| formula | theory | remark | Schottky barrier Φn [eV] |
|---|---|---|---|
| cubic LuPd(111) contact on monoclinic La2SiO5(010) | ML-r2SCAN+rVV10 with HSE06 band edges | this method failed a lab check | 1.61 |
| hexagonal Zr5Si3(0001) contact on tetragonal CuAlS2(110) | ML-r2SCAN+rVV10 with HSE06 band edges | this method failed a lab check | 1.26 |
| cubic TiN(100) contact on rhombohedral NaN3(01-12) | ML-r2SCAN+rVV10 with HSE06 band edges | this method failed a lab check | 1.24 |
| tetragonal In(101) contact on trigonal CaZn2P2(10-11) | ML-r2SCAN+rVV10 with HSE06 band edges | this method failed a lab check | 0.99 |
| tetragonal MoSi2(110) contact on tetragonal LaOCl(001) | ML-r2SCAN+rVV10 with HSE06 band edges | this method failed a lab check | 1.39 |
| hexagonal Sm(0001) contact on cubic NaCl(100) | ML-r2SCAN+rVV10 with HSE06 band edges | this method failed a lab check; 4f levels left out | 1.05 |
| tetragonal FePd(001) contact on tetragonal Ba2OTe(001) | ML-r2SCAN+rVV10 with HSE06 band edges | this method failed a lab check | 0.23 |
| cubic Cu(100) contact on orthorhombic Sb2S3(100) | ML-r2SCAN+rVV10 with HSE06 band edges | this method failed a lab check | 0.60 |
| tetragonal CuMnAs(100) contact on GaSe(0001) [P-6m2] | ML-r2SCAN+rVV10 with HSE06 band edges | this method failed a lab check | 0.36 |
| tetragonal FePt(001) contact on hexagonal CdS(10-10) | ML-r2SCAN+rVV10 with HSE06 band edges | this method failed a lab check | 0.25 |
| Pbcn W2C(010) on Fm-3m SrO(100) | ML-r2SCAN+rVV10 with HSE06 band edges | this method failed a lab check | 0.71 |
| cubic Ag(110) contact on monoclinic Cu2GeS3(010) | ML-r2SCAN+rVV10 with HSE06 band edges | this method failed a lab check | 0.55 |
| cubic NiSi2(111) contact on rhombohedral RbLaS2(0001) | ML-r2SCAN+rVV10 with HSE06 band edges | this method failed a lab check | 3.08 |
| orthorhombic W2C(010) contact on trigonal CaMg2As2(0001), lattice match 3 | ML-r2SCAN+rVV10 with HSE06 band edges | this method failed a lab check | 0.56 |
| cubic Cu3Au(100) contact on tetragonal MgTa2O6(101) | ML-r2SCAN+rVV10 with HSE06 band edges | this method failed a lab check | 0.72 |
| tetragonal TaO2(100) contact on monoclinic Y2SiO5(10-1) | ML-r2SCAN+rVV10 with HSE06 band edges | this method failed a lab check | 2.01 |
| cubic FeNi3(100) contact on orthorhombic Ag3PS4(110) | ML-r2SCAN+rVV10 with HSE06 band edges | this method failed a lab check | 1.27 |
| hexagonal ZrTe(11-20) contact on cubic ZnAl2S4(110) | ML-r2SCAN+rVV10 with HSE06 band edges | this method failed a lab check | 0.72 |
| tetragonal TiAl3(001) contact on cubic MgTe2(100) | ML-r2SCAN+rVV10 with HSE06 band edges | this method failed a lab check | 1.08 |
| cubic Pd(110) contact on orthorhombic La3TaO7(110) | ML-r2SCAN+rVV10 with HSE06 band edges | this method failed a lab check | 2.74 |
| I41md NbP(001) on I4/mmm Ba2HfS4(001) | ML-r2SCAN+rVV10 with HSE06 band edges | this method failed a lab check | -0.80 |
| cubic HfMo2(100) contact on orthorhombic Bi2Al4O9(100), lattice match 3 | ML-r2SCAN+rVV10 with HSE06 band edges | this method failed a lab check | 0.74 |
| cubic Th(111) contact on rhombohedral Bi4Te3(01-15) | ML-r2SCAN+rVV10 with HSE06 band edges | this method failed a lab check | -0.04 |
| Fm-3m TiN(100) on Pa-3 RuTe2(110), fit 3 | ML-r2SCAN+rVV10 with HSE06 band edges | this method failed a lab check | -0.20 |